| Crystal | Space group | Functional | DOS at the Fermi level [per eV per atom] |
|---|---|---|---|
| orthorhombic Pd₆PtIn₂ | No. 69 | ML-r2SCAN meta-GGA | 0.448 |